Approximate values: calculated results with some random noise added.

The short answer is that the approximate HSE06 hybrid DFT binding energy for neutral defects (positive = bound) for the Ge–H complex (Ge<sub>Si</sub>–H<sub>i</sub>) in 4H-SiC (P6<sub>3</sub>mc) is about -0.5 eV.
In the approximate HSE06 hybrid DFT description of C on S's site next to C on S's site in 2H-MoS2 (P63/mmc), the binding energy for neutral defects (positive = bound) is about 0.81 eV.
For the Ge–S complex (Ge<sub>Si</sub>–S<sub>C</sub>) in 4H-SiC, the binding energy for neutral defects (positive = bound) at the approximate HSE06 hybrid DFT level of theory is 0.32 eV.
The predicted binding energy for neutral defects (positive = bound) for the Mg–O complex (Mg<sub>Si</sub>–O<sub>i</sub>) in 4H-SiC, using approximate HSE06 hybrid DFT, is about 2.04 eV.
For the Mg–P complex (Mg<sub>Si</sub>–P<sub>Si</sub>) in 4H-SiC, the approximate HSE06 hybrid DFT binding energy for neutral defects (positive = bound) is about 3.0 eV.
Our approximate HSE06 hybrid DFT estimate of the binding energy for neutral defects (positive = bound) for vanadium at the Si position next to a H interstitial defect in 4H-SiC is 1.50 eV.
At the approximate HSE06 hybrid DFT level, the binding energy for neutral defects (positive = bound) for Na on Cd's site next to interstitial H in zinc-blende CdTe (F-43m) is about 2.6 eV.
Method: approximate HSE06 hybrid DFT; property: binding energy for neutral defects (positive = bound); structure: the As–As complex (As<sub>Ge</sub>–As<sub>Ge</sub>) in diamond-cubic Ge; value: about 0.16 eV.
System: the B–Te complex (B<sub>Si</sub>–Te<sub>Si</sub>) in diamond cubic Si; functional: approximate HSE06 hybrid DFT; binding energy for neutral defects (positive = bound): about 1.14 eV.
Going by approximate HSE06 hybrid DFT, the binding energy for neutral defects (positive = bound) for the H–O complex (H<sub>i</sub>–O<sub>i</sub>) in diamond-cubic Ge (Fd-3m) should be 0.99 eV.
When the C–C complex (C<sub>O</sub>–C<sub>Si</sub>) in alpha-quartz SiO<sub>2</sub> (P3<sub>2</sub>21) is treated with approximate HSE06 hybrid DFT, the binding energy for neutral defects (positive = bound) is 2.5 eV.
This section concerns the Te–Te complex (Te<sub>Si</sub>–Te<sub>Si</sub>) in Si-I, whose binding energy for neutral defects (positive = bound) in approximate HSE06 hybrid DFT is 1.5 eV.
We consider the Ti–H complex (Ti<sub>Al</sub>–H<sub>i</sub>) in wurtzite AlN, for which the approximate HSE06 hybrid DFT binding energy for neutral defects (positive = bound) is 2.8 eV.
